Machine-learning estimates, not calculations

| compound | space group | case | theory | result |
|---|---|---|---|---|
| monoclinic HfO2 | - | complex of indium on the hafnium site and a manganese atom occupying a hafnium site | estimated HSE06 | binding energy for In_Hf(-1) + Mn_Hf(-1) → In_Hf–Mn_Hf(-2) -0.06 eV |
| bixbyite In2O3 | Ia-3 | one P atom in place of a host In atom and the Se_O substitutional defect on neighbouring sites | ML-HSE06 | binding energy (positive if they attract) (P_In(+2) + Se_O(+2) → P_In–Se_O(+4)) 0.02 eV |
| wurtzite ZnO | - | complex of an Ag_Zn substitution and Cu on the Zn site | surrogate HSE06 | binding energy for E_F pinned at the conduction band's bottom 0.19 eV |
| zinc-blende SiGe | - | nearest-neighbor pair of an extra, interstitial Be atom and Mg substituting for Ge, an ordered alloy | ML-estimated HSE06 | binding energy, neutral complex from neutral partners 2.24 eV |
| cuprite Cu2O | - | Cl on O's site next to F on O's site | ML-predicted HSE06 | binding energy (attraction positive) for Cl_O(+1) + F_O(+1) → Cl_O–F_O(+2) -0.39 eV |
| hexagonal La2O3 | - | Be_La-C_O complex | ML-estimated HSE06 | binding energy (positive if they attract) (Fermi level at the conduction band's bottom) 0.02 eV |
| 3C-SiC | F-43m | B_C-Na_Si complex | ML-HSE06 | association energy for B_C(+1) + Na_Si(+1) → B_C–Na_Si(+2) 2.13 eV |
| 3C-GaP | - | chlorine substituting for phosphorus next to a selenium atom occupying a phosphorus site | ML-HSE06 | binding energy (positive if they attract) (Fermi level at the valence band's top) -0.61 eV |